compound & space group & case & theory & remark & result \\
\hline
non-crystalline Ge–Sb–Te–S (4 at.% Ge, 7 at.% Sb, 23 at.% Te and 66 at.% S) & - & - & ML-HSE & a learned potential made the glass & predicted gap without tail states 1.8 eV \\
Rh3Fe gate electrode on HfO2 & - & - & ML-r²SCAN & a learned potential made the glass & unrelaxed work of separation 1.8 J/m² \\
Rb2VAs2 & Cm & (10-1) surface, from the bulk band edges & ML-r²SCAN & - & ionization potential 2.1 eV \\
Sr4ZnIn2Ga4Rh & No. 74 & - & ML-r²SCAN & - & bulk modulus 48 GPa \\